Estimates for ideal, clean interfaces

MgCu2-type ScNi2(111) grown on rhombohedral Y2C(0001) was studied in ML-predicted r2SCAN+rVV10, where its ideal work of separation (W_sep) equals 3.24 J m⁻². Within ML-predicted r2SCAN+rVV10, full-Heusler Co2FeAl(110) grown on trigonal Ag2F(10-10) is found to have an ideal work of separation (W_sep) of 2.09 J m⁻². Within ML-predicted r2SCAN+rVV10, β-DyH2(110) grown on tetragonal Ti5Te4(100) is found to have an ideal work of separation (W_sep) of 0.98 J m⁻². Within ML-predicted r2SCAN+rVV10, orthorhombic PtGe(001) grown on tetragonal TaRu(110) is found to have an ideal work of separation (W_sep) of 3.63 J m⁻². cubic LiBr(110) grown on monoclinic NdPO4(001) was studied in ML-predicted r2SCAN+rVV10, where its ideal work of separation (W_sep) equals 0.62 J m⁻². D019 Ti3Al(0001) grown on hexagonal Ru(0001) was studied in ML-predicted r2SCAN+rVV10, where its ideal work of separation (W_sep) equals 5.48 J m⁻². hexagonal BaAgP(0001) grown on hexagonal Li3As(10-10) was studied in ML-predicted r2SCAN+rVV10, where its ideal work of separation (W_sep) equals 0.95 J m⁻². Within ML-predicted r2SCAN+rVV10, tetragonal MgSiAs2(110) grown on tetragonal CdSiAs2(110) is found to have an ideal work of separation (W_sep) of 1.49 J m⁻². hexagonal WC(11-20) grown on monoclinic TaSb2(001) was studied in ML-predicted r2SCAN+rVV10, where its ideal work of separation (W_sep) equals 4.79 J m⁻². Within ML-predicted r2SCAN+rVV10, Pmmn Ag3Sn(001) on Fm-3m PbSe(100) (remark: this method failed a lab check: work of separation) is found to have an ideal work of separation (W_sep) of 0.73 J m⁻². tetragonal HfH2(101) grown on cubic Ba2MgWO6(100) was studied in ML-predicted r2SCAN+rVV10 (remark: this method failed a lab check: work of separation), where its ideal work of separation (W_sep) equals 1.98 J m⁻². cubic Cs2SnCl6(100) grown on cubic SrCl2(110) was studied in ML-predicted r2SCAN+rVV10, where its ideal work of separation (W_sep) equals 0.19 J m⁻².